Approximate values: calculated results with some random noise added.

In approximate HSE06, the binding energy (positive if they attract) (Fermi level at the conduction band's bottom) associated with B on Si's site next to C on Si's site in zinc-blende SiGe (F-43m, an ordered alloy) (remark: B_Si–C_Si(-1) can rearrange into a lower defect; B_Si(-1) can rearrange into a lower defect; C_Si(0) can rearrange into a lower defect) is -0.37 eV.
What does approximate HSE06 give for the binding energy (positive if they attract) (Fermi level at the valence band's top) of a defect pair of a B-on-Si substitution and a P-on-Si substitution in β-carborundum? about -0.19 eV.
Method: approximate r2SCAN; property: binding energy (positive if they attract) (Si_C(0) + Si_C(0) → Si_C–Si_C(0)); structure: Si on C's site next to Si on C's site in C (Fd-3m); value: about -3.27 eV.
The approximate PBE0 value of the binding energy (positive if they attract) (La_Zr(0) + Sr_Hf(+2) → La_Zr–Sr_Hf(+2)) for a defect pair of a La-on-Zr substitution and a Sr-on-Hf substitution in ordered Hf0.5Zr0.5O2 (Pc, ordered arrangement of the alloy atoms) (remark: the host may rearrange around La_Zr–Sr_Hf(+2); the host may rearrange around Sr_Hf(+2)) is about 0.16 eV.
Question: For Mg on Ga's site next to a vacancy of Ga in wurtzite GaN (P63mc) (remark: Mg_Ga–v_Ga can rearrange into a lower defect), what is the binding energy (positive if they attract) (Mg_Ga(-1) + v_Ga(-2) → Mg_Ga–v_Ga(-3)) in approximate r2SCAN? Answer: -0.7 eV.
For the binding energy (positive if they attract) (Fermi level at mid-gap) for a defect pair of a Be-on-Ga substitution and a F-on-O substitution in beta-gallium sesquioxide, the approximate HSE06 value is 1.32 eV.
The binding energy (positive if they attract) (Fermi level at mid-gap) obtained with approximate HSE06 for a defect pair of an In-on-Hf substitution and an interstitial Li atom in monoclinic hafnium(IV) oxide is about 0.34 eV.
Approximate HSE06 | a defect pair of a Si-on-Al substitution and a Zr-on-Al substitution in wurtzite aluminium nitride (remark: the host may rearrange around Si_Al–Zr_Al(-1)) | binding energy (positive if they attract) (Si_Al(+1) + Zr_Al(-1) + e⁻ → Si_Al–Zr_Al(-1)) | about 1.33 eV
The binding energy (positive if they attract) (F_O(+1) + Ti_Hf(-1) → F_O–Ti_Hf(0)) that approximate r2SCAN assigns to F on O's site next to Ti on Hf's site in HfSiO4 (I41/amd) is 0.8 eV.
Approximate HSE06 binding energy (positive if they attract) (Fermi level at the conduction band's bottom) for a defect pair of an Al-on-Hf substitution and an interstitial H atom in hafnium(IV) oxide (Pca2_1): -0.47 eV.
The short answer is that the approximate PBE0 binding energy (positive if they attract) (F_O(+1) + Sn_Hf(0) → F_O–Sn_Hf(+1)) for a defect pair of a F-on-O substitution and a Sn-on-Hf substitution in monoclinic hafnium(IV) oxide (P2_1/c) is about -0.19 eV.
In the approximate HSE06 description of a defect pair of a B-on-Al substitution and a Mg-on-Al substitution in 2H-aluminium nitride, the binding energy (positive if they attract) (Fermi level at the valence band's top) is about 0.67 eV.
With approximate HSE06, the binding energy (positive if they attract) (In_Hf(0) + In_Hf(0) → In_Hf–In_Hf(0)) for a defect pair of an In-on-Hf substitution and an In-on-Hf substitution in monoclinic hafnium(IV) oxide is about 0.90 eV.
In the case of a defect pair of a Be-on-Ga substitution and a Zn-on-Ga substitution in α-gallium mononitride, the binding energy (positive if they attract) (Be_Ga(-1) + Zn_Ga(-1) → Be_Ga–Zn_Ga(-2)) from approximate HSE06 is -0.7 eV.
The binding energy (positive if they attract) (Fermi level at mid-gap) that approximate HSE06 assigns to a defect pair of a Hf-on-Ga substitution and a Zr-on-Ga substitution in beta-gallium sesquioxide is -0.07 eV.
When N on O's site next to interstitial Li in alpha-quartz SiO2 (P3221) is treated with approximate HSE06, the binding energy (positive if they attract) (N_O(0) + Li_i(+1) → N_O–Li_i(+1)) is about 0.28 eV.
Result for P on Si's site next to a vacancy of Si in 3C-SiC (F-43m) (remark: P_Si–v_Si(+1) can rearrange into a lower defect; P_Si–v_Si can rearrange into a lower defect; v_Si can rearrange into a lower defect), approximate HSE06 level, binding energy (positive if they attract) (P_Si(+1) + v_Si(0) → P_Si–v_Si(+1)): -0.05 eV.
